Approximate values: calculated results with some random noise added.

If you need the barrier to migration along the (0 0 1) plane for W diffusing interstitially in hexagonal lanthanum sesquioxide (No. 164, doubly positive), approximate HSE06 gives 1.92 eV.
For the ΔEm for 3D migration of Mn diffusing interstitially in zinc-blende cadmium(II) telluride (No. 216, doubly positive, unpaired electrons: 5) (remark: The lowest form's or the saddle's largest moves, in the smaller cell and then in HSE06, add up to over 0.8 Å, so HSE06's value is less sure), approximate r2SCAN yields 0.77 eV.
[approximate r2SCAN] The ΔEm for 3D migration for He diffusing interstitially in rock-salt tantalum(IV) carbide (No. 225) is 0.88 eV.
Approximate HSE06 migration barrier Em in the [0 1 0] direction for Ni migration by the interstitial mechanism in YF3 (Pnma, orthorhombic, charge 0): 0.67 eV.
For a system consisting of diffusion of Al-site Mn via Al vacancies in fcc aluminium (No. 225), the approximate r2SCAN ΔEm for 3D migration is about 1.1 eV.
The value we adopt for the approximate r2SCAN ΔEm for 3D migration of diffusion of Ta-site Cr via Ta vacancies in rock-salt tantalum(IV) carbide (No. 225) (remark: The lowest form has the vacancy as far from the guest as the definition allows, so they may repel, and be kept together only by the definition) is about 5.47 eV.
The ΔEm for 3D migration that approximate r2SCAN assigns to Pd diffusing interstitially in tetragonal strontium titanium trioxide (No. 140, doubly positive) is 3.06 eV.
